Estimates, from a fitted model

Columns: ML-estimated temperature of fusion [kelvin]; ML-estimated thermal conductivity κ [W m⁻¹ K⁻¹]
ScRh2 | 1933, 22.0
Sr7H12F2 | 1295, 2.49
Rb3CeI6 | 875, 0.57
GeNF | 1198, 15.1
AlCdSiP3 | 1513, 8.4
Al3Ag3H2Cl14 | 343, 0.434
Cs2VCuS4 | 1130, 1.02
Be5Co | 1724, 56
LuRuC2 | 2117, 17.0
CoGe5 | 790, 19.1
YbO2 | 2248, 5.8
Tl4PbO3 | 811, 1.21
ClS2 | 297, 2.13
Li3Cd | 578, 61
RuGe0.98Sb0.02 | 1763, 5.4
Sc57Os13 | 1678, 9.9
OBr | 270, 2.15
Rb4As23 | 689, 1.19
Rb3MgBr5 | 865, 0.69
TaSiNi | 2095, 10.1
NiIr | 1958, 79
Na3PrBr6 | 822, 0.61
Li0.5Ni0.5 | 995, 98
TiSn2 | 1323, 27.3
thallium(III) bromide (TlBr3) | 427, 0.433
lead(IV) iodide (PbI4) | 518, 0.454
Ag2Mo3O10 | 977, 1.55
KI2 | 564, 0.64
Al2GeO5 | 1983, 8.5
Be3P2 | 1981, 19.6
Li2SbF7 | 735, 2.46
SmPd2F11 | 714, 1.45